Note: every value here is a machine-learned estimate of the named method's result; none was calculated or measured. Some random noise has been added.

For the Tl(0001)/MnP-structured PtSi(011) junction incorporating 2.6 Cl atoms per square nanometre (remark: this method has passed no lab check, and failed one on pairs that react), the relaxed separation energy per unit area expected from ML-estimated r2SCAN+rVV10 is 0.83 J m-2.
The predicted E_bind (neutral defects, isolated defects minus complex) for the Bi-Mn pair (BiSb–MnGa) in GaSb, using ML-estimated HSE, is 0.36 eV.
Evaluating the pair binding energy (neutral defects, energy cost of separating the pair) for Be on Ge's site next to C on Si's site in zinc-blende SiGe (F-43m, an ordered alloy) with ML-estimated HSE gives 0.44 eV.
At the ML-estimated HSE level, the pairing energy (neutral pair from neutral constituents, isolated defects minus complex) for Co on Al's site next to interstitial Na in zinc-blende AlAs (F-43m) is 0.8 eV.
For the Pd(111)/Si<sub>3</sub>N<sub>4</sub>(10-10) (β-silicon nitride type) boundary decorated with 6.8 atoms/nm² of O (remark: this method failed its lab check), we find the ML-estimated r2SCAN+rVV10 relaxed work of separation (cost per unit area of detaching the film, with the impurity on the more favourable face) to be about 2.1 J m-2.
For the relaxed work of separation (impurity left on the energetically preferred surface) of a film of Cr(110) on MnP-structured NiGe(210) with 0.81 ML of Cl at the interface (remark: not checked against measurements), ML-estimated r²SCAN yields about 0.5 J m-2.
Q: What is the ML-estimated r²SCAN segregation energy (energy change on moving the dopant from inside the semiconductor to its most stable interface site) for Zn at an interstitial site at the interface of La<sub>5</sub>Si<sub>3</sub> on Ge(100) (remark: an idealized interface)? A: about -2.46 eV.
The ML-estimated r²SCAN result for the work of separation after relaxation of a film of CuAu(101) on HfO<sub>2</sub>(101) (tetragonal zirconia type) with an amount of B equivalent to 1/3 ML at the interface (remark: not checked against measurements) is 0.83 J m-2.
